These calculated values have been blurred a little, so none is exact

1. monoclinic gallium(III) oxide, (Ti_Ga + Zn_Ga) complex: approximate HSE06 transition level above valence band (+1/0) 0.47 eV
2. α-quartz silicon dioxide, (C_O + Hf_Si) complex: approximate HSE06 (remark: C_O–Hf_Si(+4) can rearrange into a lower defect; C_O–Hf_Si(+4) has rearranged away from the named sites; C_O–Hf_Si(+4) may not be converged; C_O–Hf_Si(+3) has rearranged away from the named sites; C_O–Hf_Si(+3) may not be converged; the host may rearrange around C_O–Hf_Si(+3); the host may rearrange around C_O–Hf_Si(+4)) transition level above valence band (+4/+3) 0.3 eV
3. baddeleyite-type hafnia, (W_Hf + v_O) complex: approximate HSE06 (remark: some electrons of W_Hf–v_O(-3) may be the host's own) binding energy (positive if they attract) (W_Hf(-1) + v_O(-2) → W_Hf–v_O(-3)) 1.9 eV
4. romarchite (stannous oxide), (H_i + H_i) complex: approximate HSE06 binding energy (positive if they attract) (H_i(+1) + H_i(+1) + 2 e⁻ → H_i–H_i(0)) 1.6 eV
5. 4H-SiC (space group P63mc), B on C's site next to P on Si's site: approximate HSE06 binding energy (positive if they attract) (between neutral defects) 3.91 eV
6. monoclinic ZrO2 (space group P21/c), Ga on Zr's site next to Ga on Zr's site: approximate HSE06 binding energy (positive if they attract) (Ga_Zr(-1) + Ga_Zr(-1) → Ga_Zr–Ga_Zr(-2)) 0 eV
7. corundum (aluminum oxide), (Cl_O + F_O) complex: approximate HSE06 (remark: a lower state of Cl_O–F_O(+3) may be missing) binding energy (positive if they attract) (Fermi level at the valence band's top) 0.8 eV
8. GaAs (gallium(III) arsenide), (Mg_Ga + S_As) complex: approximate HSE06 binding energy (positive if they attract) (between neutral defects) 1.99 eV
9. rhombohedral yttrium oxyfluoride (space group R-3m), diffusion of interstitial Co, +1 charge state, unpaired electrons: 2: approximate HSE06 (remark: In r2SCAN the search met a form with two or more host atoms on other elements' sites, 1.6 eV under the path's top) migration barrier (within the (0 0 1) plane) 2.4 eV
10. Si (silicon), (Ga_Si + Cr_i) complex: approximate HSE06 binding energy (positive if they attract) (Ga_Si(-1) + Cr_i(+1) + h⁺ → Ga_Si–Cr_i(+1)) 0.88 eV
11. Ge (germanium), (C_Ge + H_i) complex: approximate HSE06 binding energy (positive if they attract) (between neutral defects) 1.06 eV
12. beta-silicon nitride, (Mg_Si + Si_N) complex: approximate HSE06 binding energy (positive if they attract) (Mg_Si(-2) + Si_N(0) → Mg_Si–Si_N(-2)) -0.27 eV
13. ZnO (zinc(II) oxide), (Na_Zn + S_O) complex: approximate HSE06 transition level below conduction band (+3/+1) 0.93 eV
14. fluorite-type calcium fluoride (space group Fm-3m), diffusion of interstitial Zr, +2 charge state, unpaired electrons: 2: approximate HSE06 (remark: r2SCAN's barrier changed by -0.58 eV from the smaller supercell to the larger, so it may not be converged in the cell's size; The lowest form's or the saddle's largest moves, in the smaller cell and then in HSE06, add up to over 0.8 Å, so HSE06's value is less sure) migration barrier (in all three dimensions) 3.26 eV
15. diamond (carbon), (Be_C + Be_C) complex: approximate HSE06 binding energy (positive if they attract) (Be_C(-1) + Be_C(0) → Be_C–Be_C(-1)) 2.98 eV
16. GaP (gallium(III) phosphide), diffusion of interstitial Ti, +1 charge state, unpaired electrons: 3: approximate r2SCAN migration barrier (in all three dimensions) 1.94 eV